## Y3Ga4 (Cmcm), (111) surface
ML-DFT-r2SCAN results
surface energy: 1.22 J/m²